ML-r2SCAN meta-GGA gives Hf4ZnO2S (#47) a ΔH_f of -1.7 eV/atom.